Machine-learning estimates, not calculations

surrogate HSE06 run on monoclinic HfO2, Li_Hf-C_O pair finished: binding energy (positive if they attract) (between neutral defects) = 8.03 eV
ML-estimated r2SCAN run on SiC (space group F-43m), Sn migration by the vacancy mechanism, 3C, on C's site, paired with a vacancy of C, charge +2 finished: migration barrier = 7.39 eV